melt-quenched amorphous Se<sub>0.58</sub>As<sub>0.33</sub>Sb<sub>0.09</sub> by ML-r2SCAN+D3 (remark: a learned potential made the glass) → estimated E<sub>g</sub> excluding tail states 1.63 eV
BaLa on a-Al<sub>2</sub>O<sub>3</sub> by ML-r²SCAN (remark: a learned potential made the glass; this method failed a lab check) → effective metal work function 3.28 eV
amorphous As17Ge9Al74 by ML-r2SCAN with HSE06's shift (remark: a learned potential made the glass; this method failed a lab check) → estimated E<sub>g</sub> (Tauc) 1.85 eV
NiPdAs (P-62m, No. 189), pair of Ni_Pd and Pd_Ni antisite defects, charge: 0 by ML-r²SCAN → defect formation energy E<sub>form</sub> of a closely spaced antisite pair 0.40 eV
amorphous Ge43Ti37Al20 oxide by ML-r2SCAN+rVV10 (remark: a learned potential made the glass) → Young modulus 84 GPa
strontium tungsten oxide (001) (I4<sub>1</sub>/a, No. 88) by ML-r²SCAN → ionization potential (IP) 7.47 eV
K<sub>2</sub>MgH<sub>4</sub>(001)/MgBr<sub>2</sub>(0001) junction by ML-r2SCAN+rVV10 with HSE06 band edges → valence band offset E<sub>v</sub>(K<sub>2</sub>MgH<sub>4</sub>) − E<sub>v</sub>(MgBr<sub>2</sub>) 3.66 eV
GaCoO<sub>3</sub> (0001) (R32, No. 155) by ML-r²SCAN → surface energy γ 1.49 J/m2
zirconium oxycarbonate (P2<sub>1</sub>2<sub>1</sub>2<sub>1</sub>, No. 19) by ML-r2SCAN+D4 → ε<sub>s</sub> 11.7
La<sub>2</sub>YInSe<sub>6</sub> (Cmcm, No. 63) by ML-r2SCAN+rVV10 → electron band mass 0.54 mₑ
Sr2Sc7Hf2Fe3C3O2 (P4mm) by ML-r²SCAN → estimated band gap 0.00 eV
HgCdTe<sub>2</sub> (100) (P-4m2, No. 115), from the bulk band edges by ML-r2SCAN+rVV10 → ionization potential (IP) 5.25 eV
Ta<sub>3</sub>Sb on a Cd<sub>2</sub>SeTe(110) substrate by ML-r2SCAN with HSE06 band edges (remark: this method failed a lab check) → barrier height Φ<sub>Bn</sub> -0.06 eV
a-Tb<sub>0.7</sub>Ba<sub>0.3</sub>O<sub>0.98</sub>N<sub>0.25</sub>/WSe<sub>2</sub> monolayer gate stack by ML-r2SCAN with hybrid band edges (remark: a learned potential made the glass; this method failed a lab check; 4f levels left out) → conduction band offset E<sub>c</sub>(Tb<sub>0.7</sub>Ba<sub>0.3</sub>O<sub>0.98</sub>N<sub>0.25</sub>) − E<sub>c</sub>(WSe<sub>2</sub>) 2.10 eV
CaGaP (Pnma) by ML-r2SCAN+rVV10 → Drude plasma frequency 1.00 eV
ZnBeSe<sub>2</sub> (11-2) (Cm, No. 8) by ML-r²SCAN → ionization potential (IP) 6.11 eV
melt-quenched amorphous Te<sub>0.43</sub>Se<sub>0.31</sub>Ge<sub>0.26</sub> by ML-r2SCAN with HSE06's shift (remark: a learned potential made the glass; this method failed a lab check) → estimated E<sub>g</sub> (Tauc) 0.88 eV
amorphous SiO2/HfO2 with an oxide layer of 50% Ag and 50% W by ML-r²SCAN (remark: a learned potential made the glass; this method failed a lab check; the HfO2 is largely crystalline) → V<sub>th</sub> shift -0.679 V
elemental tantalum (Im-3m, No. 229), dilute-limit Ga incorporation by ML-r²SCAN → solution energy E<sub>sol</sub> (elemental solute reference) -0.40 eV
melt-quenched amorphous Al<sub>0.61</sub>Ta<sub>0.39</sub>O<sub>1.89</sub> by ML-r²SCAN (remark: a learned potential made the glass) → static dielectric constant 11.8
Al solute in Ta at 400 K by ML-r²SCAN → free energy of grain boundary segregation -0.58 eV
CoTi<sub>4</sub>S<sub>8</sub> (R-3m, No. 166) by ML-HSE06 → estimated band gap 0.00 eV
B5O3N3 (P-62m) by ML-r²SCAN → ε<sub>s</sub> 4.49
Ti4MnRh3 (P4/mmm), (112) surface by ML-r²SCAN → work function 4.25 eV
AuCl<sub>4</sub> (Fdd2, No. 43), T = 300 K by ML-r²SCAN → κ<sub>lat</sub> without phonon-isotope scattering 0.64 W/m·K
ScSi on AlN(000-1) by ML-r2SCAN with HSE06 band edges (remark: this method failed a lab check) → barrier height Φ<sub>Bn</sub> 2.54 eV
NiSi<sub>2</sub>(111)/BiOI monolayer by ML-r2SCAN+rVV10 with HSE06 band edges (remark: this method failed a lab check) → barrier height Φ<sub>Bn</sub> -0.25 eV
Ti(10-11)/PbI<sub>2</sub> monolayer by ML-r2SCAN+rVV10 with HSE06 band edges (remark: this method failed a lab check) → barrier height Φ<sub>Bn</sub> 1.14 eV
germanium(IV) selenide (Fdd2, No. 43), substitutional F impurity at the Se site by ML-DD-RSH-CAM (remark: further charges may be stable) → (0/1-) CTL above the VBM 1.89 eV
La3Ga2 (P4/mbm) by ML-r²SCAN → room-temperature resistivity 200 μΩ·cm
Si4Se3S3O2 (P-1) by ML-HSE06 → estimated band gap 3.60 eV
zirconium(I) fluoride (R-3m, No. 166) by ML-HSE06 → estimated band gap 0.00 eV